* FrK2ScP2O8 (P-3m1): ML-HSE06 estimated E_gap 6.10 eV